Machine-learning estimates, not calculations

In(101)/NbC(100) junction; surrogate r2SCAN+rVV10; work of separation per unit area 1.12 J/m²
NdCd(110)/MgO(100) junction; surrogate r2SCAN+rVV10 (remark: this method failed a lab check: work of separation); work of separation per unit area 0.73 J/m²
TaNi2(001)/tetragonal GeO2(101) junction; surrogate r2SCAN+rVV10 (remark: this method failed a lab check: work of separation); work of separation per unit area 2.6 J/m²
LiPb(01-12)/rhombohedral Ga2O3(01-12) junction; surrogate r2SCAN+rVV10 (remark: this method failed a lab check: work of separation); work of separation per unit area 1.37 J/m²
TbHg(100)/LaCuO3(11-20) junction; surrogate r2SCAN+rVV10; work of separation per unit area 5.56 J/m²
I4/mmm MoSi2(001) on Fm-3m Pt(100); surrogate r2SCAN+rVV10; work of separation per unit area 5.29 J/m²
P6/mmm LaZn5(0001) on R-3 La4Ti3O12(0001); surrogate r2SCAN+rVV10 (remark: this method failed a lab check: work of separation); work of separation per unit area 1.45 J/m²
Ru(0001)/Co2MnSn(110) junction; surrogate r2SCAN+rVV10; work of separation per unit area 4.53 J/m²
Ta2O5(110) (B-type pentoxide structure)–Cr(110) interface; surrogate r2SCAN+rVV10 (remark: this method failed a lab check: a work of adhesion's change between two substrates); interface separation energy 1.61 J/m²
In(110)/TlSbTe2(0001) junction; surrogate r2SCAN+rVV10 (remark: this method failed a lab check: work of separation); work of separation per unit area 0.42 J/m²
Tc(10-11)/Mo5Si3(101) junction; surrogate r2SCAN+rVV10; work of separation per unit area 5.06 J/m²
P63/mmc Nb2AlC(0001) on Fm-3m Rh(100); surrogate r2SCAN+rVV10; work of separation per unit area 6.54 J/m²
HoTe(100)/Ir(111) junction; surrogate r2SCAN+rVV10; work of separation per unit area 2.83 J/m²
W-terminated WC(0001) (tungsten carbide structure)–Ce(001) interface; surrogate r2SCAN+rVV10 (remark: this method has passed no lab check, and failed one on pairs that react); interface separation energy 3.45 J/m²
TiO2-terminated BaTiO3(001) (cubic perovskite structure)–Na(110) interface; surrogate r2SCAN+rVV10 (remark: this method failed a lab check: a work of adhesion's change between two substrates); interface separation energy 1.54 J/m²
NdHg(110)/Sc2Si2O7(110) junction; surrogate r2SCAN+rVV10 (remark: this method failed a lab check: work of separation); work of separation per unit area 0.99 J/m²
P42/mnm MoO2(101) on Pm-3m YPd3(111); surrogate r2SCAN+rVV10; work of separation per unit area 2.54 J/m²
ScB2(0001)/PbO(100) junction; surrogate r2SCAN+rVV10 (remark: this method failed a lab check: work of separation); work of separation per unit area 0.76 J/m²
VH2(110)/ThS2(100) junction; surrogate r2SCAN+rVV10 (remark: this method failed a lab check: work of separation); work of separation per unit area 1.2 J/m²
Fm-3m LaMg3(111) on Fd-3m HfW2(111); surrogate r2SCAN+rVV10; work of separation per unit area 3.95 J/m²
LaCu2(10-10)/Ga(100) junction; surrogate r2SCAN+rVV10; work of separation per unit area 2.61 J/m²
CoSn2(101)/TbTe(100) junction; surrogate r2SCAN+rVV10; work of separation per unit area 1.02 J/m²
Pd13Te3(111)/Ti6O(0001) junction; surrogate r2SCAN+rVV10; work of separation per unit area 4.53 J/m²
hexagonal BN(0001)/RbLaSe2(0001) junction; surrogate r2SCAN+rVV10; work of separation per unit area 0.22 J/m²
P4/nmm CuMnAs(100) on P63/mmc Sr(10-10); surrogate r2SCAN+rVV10; work of separation per unit area 1.63 J/m²
KAuO2(010)/YCuO2(11-20) junction; surrogate r2SCAN+rVV10; work of separation per unit area 0.8 J/m²
ScGe2(021)/Nb(100) junction; surrogate r2SCAN+rVV10; work of separation per unit area 3.76 J/m²
CsF(100)/Gd3BiO3(100) junction; surrogate r2SCAN+rVV10; work of separation per unit area 0.76 J/m²
BiTaO4(110)/MgSiN2(100) junction; surrogate r2SCAN+rVV10; work of separation per unit area 1.6 J/m²
R-3m Th3N4(0001) on Fm-3m Li2Te(111); surrogate r2SCAN+rVV10; work of separation per unit area 0.78 J/m²
Sc3InN(111)/V2GaC(0001) junction; surrogate r2SCAN+rVV10; work of separation per unit area 4.03 J/m²
Co2B(101)/SrZn2As2(10-11) junction; surrogate r2SCAN+rVV10 (remark: this method failed a lab check: work of separation); work of separation per unit area 1.99 J/m²